Surrogate-model predictions (not simulated directly)

ML-DFT-r2SCAN run on Sc4As3Sn [Cmmm] finished: mean phonon frequency = 171 cm-1
ML-r²SCAN+U run on NiCoFeO4 [Imma] finished: Debye temperature of the mean phonon frequency = 760 K
ML-DFT-r2SCAN run on Pd3Cu2Ni [Cmmm] finished: interband ε2 (2 eV) = 18.1
ML-DFT-r2SCAN run on ErPIr2 [Amm2] finished: interband ε2 (3 eV) = 15.5